Learned estimates of DFT results for materials that may not exist (not first-principles results):

ML-r2SCAN+rVV10 run on amorphous Hf42La34Al24 oxide (remark: a learned potential made the glass) finished: density = 7.01 g/cm³
ML-r2SCAN+rVV10 run on non-crystalline Y21.6Ti19.2O36.1N23.1 (remark: a learned potential made the glass) finished: density = 4.71 g/cm³
ML-r2SCAN+rVV10 run on non-crystalline Si18.6Ti12.2Sc3O66.2 (remark: a learned potential made the glass) finished: density = 2.82 g/cm³
ML-r2SCAN+rVV10 run on amorphous Si23Ga29Se48 (remark: a learned potential made the glass) finished: density = 4.20 g/cm³
ML-r2SCAN+rVV10 run on amorphous Zn70As30 oxide (remark: a learned potential made the glass) finished: density = 5.13 g/cm³
ML-r2SCAN+rVV10 run on non-crystalline silver-germanium-tellurium (51 at.% Ag, 20 at.% Ge and 29 at.% Te) (remark: a learned potential made the glass) finished: density = 7.54 g/cm³
ML-r2SCAN+rVV10 run on amorphous Si63K30Na7 oxide (remark: a learned potential made the glass) finished: density = 2.27 g/cm³
ML-r2SCAN+rVV10 run on non-crystalline Si35.3B2.7O37.3N24.8 (remark: a learned potential made the glass) finished: density = 2.56 g/cm³
ML-r2SCAN+rVV10 run on amorphous Al53Zn32Cr15 oxide (remark: a learned potential made the glass) finished: density = 4.10 g/cm³
ML-r2SCAN+rVV10 run on amorphous magnesium-germanium-antimony (64 at.% Mg, 9 at.% Ge and 27 at.% Sb) (remark: a learned potential made the glass) finished: density = 3.50 g/cm³
ML-r2SCAN+rVV10 run on non-crystalline Si21.7Ca6.5Ti4.3Al3.6O63.9 (remark: a learned potential made the glass) finished: density = 2.64 g/cm³
ML-r2SCAN+rVV10 run on amorphous Si57Ni27B16 oxide (remark: a learned potential made the glass) finished: density = 2.64 g/cm³
ML-r2SCAN run on amorphous cobalt-zirconium-tantalum (89 at.% Co, 6 at.% Zr and 5 at.% Ta) (remark: a learned potential made the glass) finished: density = 9.38 g/cm³
ML-r2SCAN run on amorphous W54B18Pd16Ge12 (remark: a learned potential made the glass) finished: density = 14.87 g/cm³
ML-r2SCAN run on amorphous Mo85B12Zr3 (remark: a learned potential made the glass) finished: density = 9.44 g/cm³
ML-r2SCAN+rVV10 run on non-crystalline germanium-tellurium-selenium (4 at.% Ge, 45 at.% Te and 51 at.% Se) (remark: a learned potential made the glass) finished: density = 5.04 g/cm³